Surrogate-model predictions

With ML-HSE06, we obtain for the Co$_{i}$–Cr$_{i}$ center in diamond cubic Si (space group No. 227) (remark: shallow levels aren't counted) a transition level above valence band (+1/0) of 1.14 eV.
With ML-predicted HSE06, we obtain for the Cu$_{Si}$–Ti$_{Si}$ center in 4H-SiC (remark: shallow levels aren't counted) a transition level above valence band (0/-1) of 0.49 eV.
Calculations on the F$_{O}$–Mn$_{Hf}$ center in monoclinic HfO$_2$ with ML-HSE06 yield a binding energy (positive if they attract) (between neutral defects) of 4.18 eV.
Calculations on Sc on Al's site next to Te on O's site in α-Al2O3 (space group R-3c) with surrogate HSE06 yield a binding energy (positive if they attract) (between neutral defects) of 0.39 eV.
Calculations on W on Al's site next to interstitial H in wurtzite AlN (space group P63mc) with ML-estimated HSE06 yield a binding energy (positive if they attract) (W_Al(0) + H_i(-1) → W_Al–H_i(-1)) of 0.84 eV.
With estimated HSE06, we obtain for the N$_{Ga}$–O$_{i}$ center in wurtzite GaN (remark: shallow levels aren't counted) a transition level above valence band (-1/-2) of 3.06 eV.
With estimated HSE06, we obtain for the Ge$_{Ga}$–Zn$_{Ga}$ center in β-Ga$_2$O$_3$ a binding energy (positive if they attract) (Ge_Ga(+1) + Zn_Ga(0) → Ge_Ga–Zn_Ga(+1)) of 0.15 eV.
With estimated HSE06, we obtain for the Nb$_{Zr}$–Ta$_{Zr}$ center in monoclinic ZrO$_2$ (space group No. 14) a binding energy (positive if they attract) (Fermi level at the host's own trapped hole's level) of -0.1 eV.
Calculations on Mg on Zr's site next to W on Hf's site in HfZrO4 (space group Pc) (an ordered alloy) with ML-HSE06 yield a binding energy (positive if they attract) (Fermi level at the host's own trapped hole's level) of 0.1 eV.